- Li₅GeP₃ (Cc, No. 9): ML-HSE06 predicted band gap 1.1 eV
- InₓAl₁₋ₓAs (x = 0.3125)/AlSb, pseudomorphic on GaAs(001): ML-HSE06 with spin–orbit coupling (remark: this method failed a lab check) VBM of In₀.₃₁₂₅Al₀.₆₈₇₅As relative to AlSb -1.0 eV
- a-Se₆₀Sb₂₀Si₂₀: ML-r²SCAN with HSE06's shift (remark: a learned potential made the glass; this method failed a lab check) predicted optical gap E_opt from Tauc extrapolation 1.7 eV
- CdNi on amorphous HfSiO4 with 4.5 O/nm² between them: ML-r2SCAN (remark: a learned potential made the glass; this method failed a lab check) effective work function (EWF) 4.9 eV
- MgCl₂(0001)/AlInAs₂(100) [zincblende (110)] junction: ML-r²SCAN+rVV10 with HSE06 band edges VBM of MgCl₂ relative to AlInAs₂ -3.8 eV
- magnesium palladium zinc antimonide MgPd₆Zn₃Sb (P6̄m2, No. 187): ML-r2SCAN compression modulus 138 GPa
- SrSn(010)/Al₅C₃N(0001) contact: ML-r²SCAN+rVV10 with HSE06 band edges (remark: this method failed a lab check) n-type SBH 0.1 eV
- a-Al₂O₃–ZrO₂–Y₂O₃–TiO₂ (61 mol% Al₂O₃, 22 mol% ZrO₂, 8.5 mol% Y₂O₃, 8.5 mol% TiO₂): ML-r²SCAN with HSE06's shift (remark: a learned potential made the glass; this method failed a lab check) predicted optical gap E_opt from Tauc extrapolation 4.6 eV
- LaScO₃/LaLuO₃, pseudomorphic on BaHf₀.₅Sn₀.₅O₃(001): an ML model of a dielectric-dependent hybrid with spin–orbit coupling (remark: this method failed a lab check) CBM of LaLuO₃ relative to LaScO₃ 0.8 eV
- a-As₃₃Te₆₁Se₆ (at.%): ML-r²SCAN+rVV10 (remark: a learned potential made the glass) mass density 5.4 g/cm3
- gold silver protactinium sulfide Au₂AgPaS₄ (P2/m, No. 10): ML-r2SCAN formation enthalpy -0.8 eV/atom
- Ca₃B₂P₄ (R3̄m, No. 166), neutral V_P, under phosphorus-rich conditions: ML-r2SCAN formation energy 3.1 eV